## Pt3Sn(111) on a B-terminated TiB2(0001) substrate
ML-r2SCAN+rVV10 results
remark: this method failed a lab check
reversible work per unit area to separate the interface into two free surfaces: 3.44 J/m^2

## LiInSeS (11-20) (R3m), from the bulk band edges
ML-DFT (r2SCAN) results
ionization potential (IP): 5.94 eV

## Li3InP2 (I-42d)
ML-DFT (r2SCAN) results
E_form: -0.68 eV atom⁻¹

## TaC on AlP(110)
ML-r2SCAN with HSE06 band edges results
remark: this method failed a lab check
Schottky barrier height for electrons: 0.49 eV